In place of calculations or measurements, all entries below give a machine-learned model's estimate of what the named method would yield. Some random noise has been added.

ML-predicted DFT-r2SCAN predicts the relaxed work of separation (cost per unit area of detaching the film, with the impurity on the more favourable face) for the Cu (111)/N-ended TaN (10-12) (tungsten carbide structure) junction incorporating 9.7 atoms/nm² of oxygen (remark: not checked against measurements) to be about 0.37 J/m².
For a vacancy decorated with one Mg on adjacent substitutional sites in α-germanium with the tantalum interstitial attached (remark: all defects neutral), the ML-predicted DFT-HSE06 binding energy of the added interstitial is 2.55 eV.
For reference, the ML-predicted DFT-HSE06 association energy (energy released on pairing, with all species neutral) for a complex of a single titanium adatom and an extra ruthenium atom on the monolayer at nearest-neighbour separation in 1L-WS2 is 3.0 eV.
For the relaxed separation energy per unit area for the interface between Pt3Sn (111) and InTaO4 (010) (wolframite structure) containing 10.0 silicon atoms per square nanometre (remark: not checked against measurements), the ML-predicted DFT-r2SCAN value is 1.1 J/m².
We report the ML-predicted DFT-HSE06 E_b (neutral defects, positive = bound) for the Li_i–Hf_Cd center in zinc blende CdTe (No. 216) as 0.2 eV.
This section concerns Re (0001) in contact with PdSi (011) (MnP structure) across an interface containing sulfur at 14.0 atoms per nm² (remark: not checked against measurements), whose relaxed adhesion energy (work per area to split the interface, minimized over which surface keeps the impurity) in ML-predicted DFT-r2SCAN is about 0.64 J/m².
Density functional theory with ML-predicted DFT-r2SCAN puts the work of separation (relaxed separated slabs minus the joined interface, per unit area, with the impurity on its preferred side) for Cu (001) on Si2N2O (010) (sinoite structure) with oxygen at an areal density of 6.4 nm^-2 trapped beneath the film (remark: not checked against measurements) at about 1.81 J/m².
The ML-predicted DFT-HSE06 number for the binding energy (positive if they attract) (between neutral defects) of a complex of a Pt atom occupying a Si lattice site and a W atom occupying a Ge lattice site in zinc-blende SiGe (ordered alloy) is about 1.0 eV.
When Ni on La's site next to Te on O's site in hexagonal La2O3 (P-3m1) is treated with ML-predicted DFT-HSE06, the complex binding energy for neutral pair from neutral constituents (isolated defects minus complex) is 2.3 eV.
Evaluating the interfacial dopant segregation energy for an interstitial ruthenium atom at the interface of Ge (110) with an overlayer of W (bcc) (remark: an idealized interface) with ML-predicted DFT-r2SCAN gives -3.1 eV.
ML-predicted DFT-r2SCAN puts the segregation energy per dopant atom for the CrGe (FeSi type)/Si (111) interface with the lithium interstitial (remark: an idealized interface) at about 0.1 eV.
Entry for a nearest-neighbor C_i–H_O pair in magnesium oxide (MgO) (Fm-3m): ML-predicted DFT-HSE06 binding energy of the complex for neutral pair from neutral constituents (positive means attraction) = about 4.89 eV.
